{"formula": "cubic potassium chloride (100) on top of orthorhombic YCuS2(100)", "xc": "ML-r²SCAN+rVV10", "remark": "this method failed a lab check", "work of separation [J/m²]": 0.34}
{"formula": "tetragonal Ti2Zn2In(112) surface", "sg": "I4/mmm", "xc": "ML-RPBE", "adsorption energy of O by RPBE [eV]": -2.10}